{"formula": "amorphous aluminum silicon oxynitride (Al0.56Si0.44O1.086N0.422)", "xc": "ML-DFT-r2SCAN", "remark": "a learned potential made the glass", "formation energy [eV/atom]": -2.44}
{"formula": "VOF3", "sg": "Pc", "case": "at 300 K", "xc": "ML-r²SCAN+rVV10", "isotopically pure lattice thermal conductivity [W/(m K)]": 1.53}
{"formula": "tetragonal Sr8P5I", "sg": "I-4", "case": "(110) face", "xc": "ML-r²SCAN+rVV10", "surface energy [J/m²]": 0.82}
{"formula": "monolayer MoSSe (Se side down) on TiN(100)", "xc": "ML-r²SCAN+rVV10", "unrelaxed work of separation [J/m²]": 0.64}
{"formula": "CuGa2RhS5", "sg": "Cm", "xc": "ML-r²SCAN+rVV10", "shear modulus [GPa]": 37.6}
{"formula": "TiN(110)–1L BiOCl interface", "xc": "ML-r²SCAN+rVV10", "unrelaxed work of separation [J/m²]": 1.48}
{"formula": "orthorhombic Y2MgZn2W", "sg": "Pmc21", "case": "(101) face", "xc": "ML-DFT-r2SCAN", "work function [eV]": 3.21}
{"formula": "cubic LaPd3(100) covered by hexagonal CdS(10-10)", "xc": "ML-r²SCAN+rVV10", "remark": "this method failed a lab check", "work of separation [J/m²]": 1.89}
{"formula": "cubic RuV", "sg": "P213", "xc": "ML-evGW0", "estimated band gap [eV]": 0.24}
{"formula": "monoclinic AuTaSe", "sg": "C2/m", "xc": "ML-r²SCAN+rVV10", "energy of formation [eV per atom]": -0.40}
{"formula": "cubic Cr", "sg": "Im-3m", "case": "dilute solid solution of ruthenium", "xc": "ML-DFT-r2SCAN", "heat of solution from its element [eV]": 0.41}
{"formula": "BaSnO3/BaTi0.25Hf0.75O3 heterojunction, pseudomorphic on PbZr0.5Sn0.5O3(001)", "xc": "an ML model of a dielectric-dependent hybrid+SOC", "remark": "this method failed a lab check", "hole barrier from the first layer into the second [eV]": -0.32}